Pd2Tl2O7 (No. 227) by ML-r2SCAN => optical dielectric constant calculated with r2SCAN 10
monolayer GeSe on Cd(0001) by ML-r2SCAN+rVV10 => energy per unit area to separate the interface into unrelaxed slabs 0.5 J m-2
Ca3Sr2P4 (No. 14), Ca/Sr site exchange, charge: 0 by ML-r2SCAN+rVV10 => energy required to interchange two atoms on nearby lattice sites 0.4 eV
Ba3PbBr8 (P4322) by ML-HSE06 => estimated E_g 4.8 eV